Within ML-r²SCAN+rVV10, amorphous Al0.61Zr0.23Si0.16O1.19N0.34 (remark: a learned potential made the glass) is found to have a density (d) of 3.70 g/cm³.